Machine-learning estimates, not calculations

ML-estimated HSE06 run on beta-Ga2O3, complex of Mo at a Ga site and Nb at a Ga site (remark: shallow levels aren't counted) finished: transition level above valence band (+1/0) = 3.65 eV
ML-estimated HSE06 run on bixbyite In2O3 (space group Ia-3), Sr_In-F_i complex (remark: shallow levels aren't counted) finished: -1/-2 level relative to the VBM = 1.46 eV
ML-estimated HSE06 run on wurtzite ZnO (space group P63mc), substitutional C on the O sublattice next to a Ni interstitial (remark: shallow levels aren't counted) finished: transition level above valence band (+1/0) = 1.58 eV
ML-predicted HSE06 run on zinc-blende BAs, La_B-Mn_i complex (remark: shallow levels aren't counted) finished: ε(+1/0) above the valence band maximum = 1.37 eV
ML-HSE06 run on alpha-quartz GeO2, substitutional Na on the Ge site in the first coordination shell of Ti occupying one Ge site (remark: shallow levels aren't counted) finished: ε(+2/+1) above the valence band maximum = 0.49 eV
ML-HSE06 run on bixbyite Sc2O3, Mo_Sc-Cl_i complex (remark: shallow levels aren't counted) finished: E(0/-1) − E_VBM = 4.49 eV
ML-estimated HSE06 run on 2H-MoS2 (space group P63/mmc), Al on the Mo site paired with substitutional Ta on the Mo sublattice (remark: shallow levels aren't counted) finished: (-2/-3) level measured from the valence band maximum = 0.94 eV
ML-HSE06 run on fluorite CeO2, In replacing a Ce atom next to Mo replacing a Ce atom (remark: shallow levels aren't counted) finished: +2/+1 level, VBM-referenced = 0.5 eV